These calculated values have been blurred a little, so none is exact.

The table lists the approximate HSE06 binding energy of the complex for neutral pair from neutral constituents (energy cost of separating the pair) for the (Ge_C + Al_C) complex in cubic diamond (C) as about -0.04 eV.
In the approximate r2SCAN (Ansatz, relaxing) description of the Mo Σ5(310) grain boundary with C at interstitial site 3, the E_seg per defect is about -2.3 eV.
For the WS2/MoTe2 vdW heterojunction (remark: this method failed a lab check: barrier for holes), the valence band discontinuity ΔEv (positive if higher in MoTe2) at the approximate r2SCAN+rVV10 with HSE06 band edges level of theory is 0.57 eV.
Approximate HSE06 | Br migration by the interstitial mechanism in HfO2 (Pca21, polar orthorhombic, charge +1) | migration energy along [1 0 0] | 1.28 eV
Density functional theory with approximate r2SCAN puts the Qd for diffusion of Ag-site Co via Ag vacancies in Ag (#225, fcc) at about 1.7 eV.
